These notes report only estimates from a machine-learned model of what the named methods would give, not calculations or measurements. Some random noise has been added.

The segregation energy per dopant atom obtained with ML-predicted r²SCAN for an interstitial Mo atom at the interface of Lu5Si3 (relaxed from COD 7222809) on Ge(001) (remark: an idealized interface) is about -3.35 eV.
Within ML-predicted r²SCAN, the segregation energy (best interface site versus semiconductor bulk, negative values favour pile-up) for Sb on the Si sublattice at the plane of contact between CoSi2 (fluorite type) and SiGe(001) (remark: an idealized interface) comes to -0.6 eV.
With the ML-predicted r²SCAN functional, the solute segregation energy (energy with the dopant at its preferred interface site less that with it in the semiconductor) for substitutional Mg at the TiGe2/Ge(111) interface (remark: an idealized interface) works out to -1.7 eV.
Using ML-predicted r²SCAN, we find that the interfacial dopant segregation energy for Se occupying one Si site at the buried interface of ZrW2-covered Si(001) (remark: an idealized interface) is about -2.3 eV.
For substitutional Bi on the Si site at the junction of RhSi (FeSi type) and SiGe(110) (remark: an idealized interface), the ML-predicted r²SCAN dopant segregation energy is about -1.2 eV.
